ML-r²SCAN predicts that Ti2Ga5Al (space group Pbam) has an absorption cross section per unit volume of a small sphere in water from 400 to 700 nm of 12.8 μm²/μm³.